Estimated by a model fitted to DFT

P6_3/mmc Pt2Si3(0001) deposited on P-6m2 GaSe(0001) / surrogate r²SCAN+rVV10 (remark: this method failed a lab check: work of separation) / W_sep: 1.1 J/m^2
P63/mmc Pm(0001) on Fm-3m BaS(100) / surrogate r²SCAN+rVV10 (remark: this method failed a lab check: work of separation) / W_sep: 0.9 J/m^2